Estimates from a network trained on simulations for real and hypothetical materials (not first-principles results)

Ca$_{17}$TlIr$_{14}$Rh$_7$ (space group I4mm, #107) by ML-r2SCAN → spin polarization P of the electric current 7 %
La2Zn2Fe (space group C2/m) by ML-r2SCAN → spin polarization P of the electric current 18 %
CoAl$_4$ (space group P$\bar{3}$1m, #162) by ML-r2SCAN → spin polarization P of the electric current 27 %
VMn$_4$Co$_{10}$Si$_5$ (space group R$\bar{3}$m, #166) by ML-r2SCAN → spin polarization P of the electric current 100 %
In$_{14}$MoRu (space group P1, #1) by ML-r2SCAN → spin polarization P of the electric current 8 %
Sc2RuAl3 (space group P63/mmc) by ML-r2SCAN → spin polarization P of the electric current 6 %
CrSiTe$_6$ (space group C2/m, #12) by ML-r2SCAN+rVV10 → spin polarization P of the electric current -4 %
CuNiTe$_2$ (space group P$\bar{4}$n2, #118) by ML-r2SCAN → spin polarization P of the electric current 26 %
AlNi$_4$Bi (space group F$\bar{4}$3m, #216) by ML-r2SCAN → spin polarization P of the electric current 12 %
YCo$_{12}$Ta$_6$ (space group R$\bar{3}$m, #166) by ML-r2SCAN → spin polarization P of the electric current 32 %
V$_4$Mn$_5$Mg (space group P4/mmm, #123) by ML-r2SCAN → spin polarization P of the electric current 56 %
Cu$_3$PbCl$_8$ (space group C222, #21) by ML-r2SCAN+rVV10 → spin polarization P of the electric current -65 %
ZrNi5 (space group P6/mmm) by ML-r2SCAN → spin polarization P of the electric current 1 %
MnFe$_2$TcBi$_2$O$_{12}$ (space group I4/mmm, #139) by ML-r2SCAN+U → spin polarization P of the electric current 5 %
Cu$_7$FeF$_{12}$ (space group R$\bar{3}$, #148) by ML-r2SCAN+U → spin polarization P of the electric current -74 %
SrFeCu$_4$Zn$_2$ (space group P$\bar{6}$m2, #187) by ML-r2SCAN → spin polarization P of the electric current 33 %
CoNi2Pt6 (space group P-1) by ML-r2SCAN → spin polarization P of the electric current 32 %
ScTi$_2$Zn$_6$Cu$_2$Ir$_8$ (space group I4/mmm, #139) by ML-r2SCAN → spin polarization P of the electric current 8 %
Sr2Ca2AlCrMo14 (space group P21/m) by ML-r2SCAN → spin polarization P of the electric current -1 %
PdIrTeO$_6$ (space group P$\bar{3}$1c, #163) by ML-r2SCAN → spin polarization P of the electric current 100 %
CrPd$_6$Te (space group P4/mmm, #123) by ML-r2SCAN → spin polarization P of the electric current -3 %
MnGe2Si3 (space group P4/mmm) by ML-r2SCAN → spin polarization P of the electric current -5 %
Nb$_3$NiAl$_4$ (space group P$\bar{3}$m1, #164) by ML-r2SCAN → spin polarization P of the electric current 3 %
Cs2TlCu2Cl6 (space group C2/m) by ML-r2SCAN+U+rVV10 → spin polarization P of the electric current -86 %
Zn$_2$MnRh (space group F$\bar{4}$3m, #216) by ML-r2SCAN → spin polarization P of the electric current 43 %
Rb$_4$Mn$_2$Cu$_3$Rh$_3$O$_{12}$ (space group I4/mmm, #139) by ML-r2SCAN+U → spin polarization P of the electric current 86 %
Mg8NiGa2 (space group C2/m) by ML-r2SCAN → spin polarization P of the electric current 25 %
BaSr$_3$Cu (space group Pm$\bar{3}$m, #221) by ML-r2SCAN → spin polarization P of the electric current -6 %
MnPt$_{12}$Sn$_3$ (space group P4/mmm, #123) by ML-r2SCAN → spin polarization P of the electric current 14 %
Hf$_2$Mo$_2$N (space group Pmmm, #47) by ML-r2SCAN → spin polarization P of the electric current 2 %
Ce$_4$C$_3$N (space group Pm$\bar{3}$m, #221) by ML-r2SCAN → spin polarization P of the electric current -21 %
NiOs$_2$O$_6$ (space group P4$_2$/mnm, #136) by ML-r2SCAN+U → spin polarization P of the electric current 12 %